The accepted ML-estimated formation enthalpy of NpPb3 is -0.27 eV/atom.